# Output of a DFT surrogate (not calculations)

Al3AsTe3 (Cm) (at 300 K) was studied in ML-r²SCAN+rVV10, where its median free path of the heat carriers equals 51 nm. Within ML-DFT-r2SCAN, CdIn2S2Se2 (C2) (300 K) is found to have a median free path of the heat carriers of 80 nm. O5Sc2Zn2 (P6_3/mmc) (300 K) was studied in ML-DFT-r2SCAN, where its median free path of the heat carriers equals 37 nm. Within ML-DFT-r2SCAN, SrClF (P4/nmm) (at 300 K) is found to have a median free path of the heat carriers of 8.8 nm. As2Cs2KY (Ibam) (300 K) was studied in ML-r²SCAN+rVV10, where its median free path of the heat carriers equals 7.3 nm. Within ML-DFT-r2SCAN, FeH6NaY (F-43m) (300 K) is found to have a median free path of the heat carriers of 50 nm. Au2F8Zn (P2_1/c) (300 K) was studied in ML-DFT-r2SCAN, where its median free path of the heat carriers equals 12.8 nm. CaCd3O4 (R-3) (300 K) was studied in ML-r²SCAN+U, where its median free path of the heat carriers equals 57 nm. CrO6Pb3 (R-3) (300 K) was studied in ML-r²SCAN+U, where its median free path of the heat carriers equals 17.8 nm. Within ML-r²SCAN+rVV10, BiCuSe2 (Pnma) (at 300 K) is found to have a median free path of the heat carriers of 49 nm. Within ML-DFT-r2SCAN, Ba2Gd2O5 (Ima2) (300 K) is found to have a median free path of the heat carriers of 30.3 nm. Within ML-DFT-r2SCAN, Ag3B4NaO8 (R-3) (300 K) is found to have a median free path of the heat carriers of 4.1 nm. Within ML-DFT-r2SCAN, K2C2O4 (P21/c) (at 300 K) is found to have a median free path of the heat carriers of 5.8 nm. Within ML-DFT-r2SCAN, Cd2InSbN4 (Pmn21) (at 300 K) is found to have a median free path of the heat carriers of 216 nm. ordered Sr0.5Ca0.5O (Pnma) (300 K) was studied in ML-DFT-r2SCAN, where its median free path of the heat carriers equals 15.6 nm. Within ML-DFT-r2SCAN, Fe2O7Ti2 (C2/m) (300 K) is found to have a median free path of the heat carriers of 29.9 nm. Hf6O16SiSn (Cmmm) (300 K) was studied in ML-DFT-r2SCAN, where its median free path of the heat carriers equals 38 nm. Within ML-DFT-r2SCAN, GeNi3O5 (P2_1/c) (300 K) is found to have a median free path of the heat carriers of 74 nm. BeSe2Zn (Pna2_1) (300 K) was studied in ML-DFT-r2SCAN, where its median free path of the heat carriers equals 201 nm. KS2Tm (R-3m) (300 K) was studied in ML-DFT-r2SCAN, where its median free path of the heat carriers equals 26.6 nm. O6Ra2RhRu (P2_1/c) (300 K) was studied in ML-DFT-r2SCAN, where its median free path of the heat carriers equals 16.4 nm. Within ML-DFT-r2SCAN, Ca2Hf3HgO15Sn2V (P-42m) (300 K) is found to have a median free path of the heat carriers of 10.0 nm. Within ML-r²SCAN+U, GeO6Re2 (C2/m) (300 K) is found to have a median free path of the heat carriers of 114 nm. As3CoMnO12Ti (R3c) (300 K) was studied in ML-r²SCAN+U, where its median free path of the heat carriers equals 17.5 nm. Within ML-r²SCAN+rVV10, BaBrO4Tc (C2/m) (300 K) is found to have a median free path of the heat carriers of 6.0 nm. AgBaBiSe3 (P2_1/m) (300 K) was studied in ML-r²SCAN+rVV10, where its median free path of the heat carriers equals 23.2 nm. Within ML-DFT-r2SCAN, Cs5O4Sc (Pmmn) (300 K) is found to have a median free path of the heat carriers of 6.9 nm. BaCa2Se4Sr (Pmmm) (300 K) was studied in ML-r²SCAN+rVV10, where its median free path of the heat carriers equals 28.2 nm. BaSrCaMgSe4 (P-1) (at 300 K) was studied in ML-r²SCAN+rVV10, where its median free path of the heat carriers equals 21.0 nm. Within ML-DFT-r2SCAN, CdSeO4 (Pmn21) (at 300 K) is found to have a median free path of the heat carriers of 9.3 nm. palmierite-type O8Pb3V2 (300 K) was studied in ML-DFT-r2SCAN, where its median free path of the heat carriers equals 1.72 nm.